Surrogate-model predictions

crystal  functional  remark  W_sep [J m⁻²]
cubic Pd3Sn(111) grown on rhombohedral In6WO12(0001)  ML-r2SCAN+rVV10  this method failed a lab check: work of separation  0.92
trigonal ZrS2(0001) grown on orthorhombic PtO2(010)  ML-r2SCAN+rVV10  -  0.31